Neural-network predictions for known or invented materials.

Task: estimate the ML-r2SCAN on a learned potential's paths result for strontium diffusing interstitially in strontium oxide (SrO) (Fm-3m, #225) (ion charge: 2, path: the easiest).
Answer: migration barrier Em 0.6 eV

Task: estimate the ML-r2SCAN on a learned potential's paths result for zinc diffusing interstitially in Cu3Zn (I4/mmm, #139) (path: the easiest).
Answer: migration barrier Em 0.2 eV

Q: What does ML-r2SCAN on a learned potential's paths give for tantalum diffusing interstitially in Ta3Ag2 (I4/mmm, #139) (path: the easiest)?
A: The migration barrier Em is 0.4 eV.

Q: What does ML-HSE06 on a learned potential's paths give for Be migration by the interstitial mechanism in Be3In6SiTeSe12 (I-4) (charge: 2, path: the easiest)?
A: The migration barrier Em is 0.9 eV.

Task: estimate the ML-r2SCAN+rVV10 on a learned potential's paths result for magnesium vacancy migration in MgTePd2 (Cmcm, #63) (path: the easiest).
Answer: migration barrier Em 0.9 eV

Q: What does ML-r2SCAN on a learned potential's paths give for nitrogen vacancy migration in Sc2CN (P4/mmm, #123) (path: the easiest)?
A: The migration barrier Em is 2.6 eV.

Q: What does ML-r2SCAN on a learned potential's paths give for lead vacancy migration in Pb3Ga2O6 (I4/mmm, #139) (ion charge: 2, path: the easiest)?
A: The migration barrier Em is 1.7 eV.

Q: What does ML-r2SCAN on a learned potential's paths give for silver vacancy migration in Ag2CdSiSe2S2 (C2, #5) (ion charge: 1, path: the easiest)?
A: The migration barrier Em is 0.4 eV.

Task: estimate the ML-r2SCAN on a learned potential's paths result for platinum vacancy migration in RuPt7 (Fm-3m, #225) (path: the easiest).
Answer: migration barrier Em 1.3 eV

Q: What does ML-r2SCAN on a learned potential's paths give for calcium diffusing interstitially in CaZn3Se4 (P-43m, #215) (ion charge: 2, path: the easiest)?
A: The migration barrier Em is 0.6 eV.

Q: What does ML-HSE06 on a learned potential's paths give for tin vacancy migration in Ta2CuSn6W3 (P6_222, #180) (path: the easiest)?
A: The migration barrier Em is 0.8 eV.

Task: estimate the ML-r2SCAN on a learned potential's paths result for nitrogen vacancy migration in Sr3Mg3Mn2N8 (Imma, #74) (path: the easiest).
Answer: migration barrier Em 1.2 eV

Q: What does ML-HSE06 on a learned potential's paths give for germanium diffusing interstitially in Nd3MnCu5GeTe4Se6 (P-1, #2) (ion charge: 2, path: the easiest)?
A: The migration barrier Em is 0.5 eV.

Task: estimate the ML-HSE06 on a learned potential's paths result for potassium vacancy migration in potassium orthovanadate (K3VO4) (I-43m, #217) (ion charge: 1, path: the easiest).
Answer: migration barrier Em 0.3 eV

Q: What does ML-r2SCAN on a learned potential's paths give for titanium diffusing interstitially in Ti4SiSn3O16 (I-4m2, #119) (ion charge: 4, path: the easiest)?
A: The migration barrier Em is 2.0 eV.

Q: What does ML-r2SCAN on a learned potential's paths give for Mo migration by the interstitial mechanism in ZrMo2 (Fd-3m) (path: the easiest)?
A: The migration barrier Em is 0.4 eV.

Q: What does ML-HSE06 on a learned potential's paths give for potassium vacancy migration in K3VBi2O8 (Cm, #8) (ion charge: 3, path: the easiest)?
A: The migration barrier Em is 0.7 eV.

Q: What does ML-r2SCAN on a learned potential's paths give for oxygen diffusing interstitially in Ti2VO (P6_3/mmc, #194) (path: the easiest)?
A: The migration barrier Em is 1.8 eV.

Q: What does ML-HSE06 on a learned potential's paths give for titanium vacancy migration in FeTi4Sn3O16 (P-1, #2) (ion charge: 2, path: the easiest)?
A: The migration barrier Em is 2.3 eV.

Task: estimate the ML-r2SCAN on a learned potential's paths result for sulfur vacancy migration in TbPS (Pnma, #62) (path: the easiest).
Answer: migration barrier Em 1.6 eV

Task: estimate the ML-HSE06 on a learned potential's paths result for iron vacancy migration in ferric oxide (Fe2O3) (P-42_1c, #114) (ion charge: 3, path: the easiest).
Answer: migration barrier Em 1.1 eV

Task: estimate the ML-r2SCAN on a learned potential's paths result for silicon vacancy migration in Mg2Rh5GeSi2 (P4/mbm, #127) (path: the easiest).
Answer: migration barrier Em 1.9 eV

Q: What does ML-r2SCAN on a learned potential's paths give for sulfur diffusing interstitially in La6CP2S3 (C2/m, #12) (path: the easiest)?
A: The migration barrier Em is 1.1 eV.

Q: What does ML-r2SCAN on a learned potential's paths give for lithium vacancy migration in LiSiSnSe4 (C2/m, #12) (ion charge: 1, path: the easiest)?
A: The migration barrier Em is 0.5 eV.